1. Zn2MnSe3 (P-421m): ML-HSE sub-bandgap reflectance 0.171
2. CaY5Bi6 (C2/m): ML-r²SCAN+rVV10 reflectance at 633 nm 36.8 %
3. Al₈Zn₆Cd₂Te₅S₁₅ (P1̄): ML-r²SCAN+rVV10 shifted to the HSE06 gap static refractive index n(0) 2.36
4. Ni₄OF₆ (P2₁2₁2₁): ML-r²SCAN shifted to the HSE06 gap direct absorption coefficient at 589 nm 0.0 per μm
5. 4H silicon carbide (0001)B with a sodium tetrafluoroaluminate (010) overlayer, coincidence cell 2: ML-r²SCAN+rVV10 with HSE06 band edges CBO (NaAlF₄ relative to SiC) 0.16 eV
6. Mg₄GdSb₃O₁₃ (R3m): ML-r²SCAN separation of the two highest valence bands in the VBM spin channel 0.006 eV
7. SeO₂I₂ (Fdd2): ML-r²SCAN+rVV10 electron density-of-states effective mass 2.26 mₑ
8. ZnCd₂Ni₂Te₃O₁₁ (C2/c): ML-r²SCAN+U shifted to the HSE06 gap static electronic birefringence 0.107
9. Ca7AgAs4P (R3): ML-r²SCAN constant-volume specific heat capacity at 298 K 0.430 J g⁻¹ K⁻¹
10. Mn₄Fe₁₀ZnGe (P2/m), neutral manganese monovacancy (V_Mn): ML-r²SCAN change in net magnetic moment per vacancy 0.832 Bohr magnetons
11. Ga₃S₄ (P4̄3m): ML-r²SCAN+rVV10 volume-normalised absorption cross-section of a small spherical particle in water over 400–700 nm 2.51 μm²/μm³
12. MgCdGe₂P₄ (I4̄), phosphorus monovacancy (V_P), in the growth that favours it most: ML-r²SCAN with HSE06 band edges (remark: further charges may be stable) formation energy at the VBM for charge state +2 1.59 eV
13. La₇Mg₁₅As₂Pd₂ (P4/nmm): ML-r²SCAN imaginary dielectric function ε_2 (interband only) at 2 eV 16.0
14. Ca₆MgSb₂ (Cmc2₁): ML-r²SCAN+rVV10 density 2.78 g/cm³
15. CsMnF₃ (Pm3̄m), at 300 K: ML-r²SCAN+U lattice thermal diffusivity (D_lat) 1.28 mm²/s
16. Pd₈Ge (I4/mmm): ML-r²SCAN largest intraband plasma frequency 5.25 eV
17. MgRhAl₂ (Cmcm): ML-r²SCAN cohesion energy calculated with SO coupling 4.16 eV per atom
18. Cs₃RbCd₂Br₈ (P3̄m1): ML-r²SCAN+rVV10 shifted to the HSE06 gap RI at 589 nm (polarization ⊥ c) 1.71
19. Ag₂GePbO₆ (P1̄): ML-HSE sub-bandgap reflectance 0.173
20. AgCuSbS₄ (Imma): ML-r²SCAN ρλ figure of merit along the worst transport axis 92 ×10⁻¹⁶ Ω m²
21. Rb₂NpI₆ (R3̄): ML-r²SCAN+rVV10 electron eff. mass (ab plane) 8.6 mₑ
22. BaCo3Pb2 (Fmm2): ML-r²SCAN atomic volume 22.6 Å³ per atom
23. Mg₂Mn₃O₈ (C2/m): ML-r²SCAN+U predicted volume deformation potential of the minimum direct band gap -2.78 eV
24. Ba2Bi2O (Pccm): ML-r²SCAN+U vibrational Helmholtz free energy at 600 K -236 meV atom⁻¹